Neural-network predictions for possibly hypothetical materials (not simulated directly).

Formula, Space group, System, Theory, Work function [eV]
Pt2AlSi, Pmn21, (010) surface, ML-DFT-r2SCAN, 4.72
FeCuIn2, Cmcm, (100) surface, ML-DFT-r2SCAN, 4.31
Mg3TaN4(103) surface, No. 139, -, ML-DFT-r2SCAN, 4.52
AcCu3(112) surface, No. 71, -, ML-r2SCAN+rVV10, 3.16
La12ScIn3(001) surface, No. 123, -, ML-DFT-r2SCAN, 2.89
ScB2N(001) surface, No. 55, -, ML-DFT-r2SCAN, 3.65
HfPtBi(110) surface, No. 216, -, ML-r2SCAN+rVV10, 4.18
Zn3PTe2, P63mc, (21-30) surface, ML-r2SCAN+rVV10, 5.12
Pt3In2Sb, Cmcm, (010) surface, ML-r2SCAN+rVV10, 4.53
YMn6Ga6(001) surface, No. 111, -, ML-DFT-r2SCAN, 3.98
LiNi2Ga(110) surface, No. 225, -, ML-DFT-r2SCAN, 4.14
La24Zr3Ta8TiW2(111) surface, No. 12, -, ML-DFT-r2SCAN, 2.71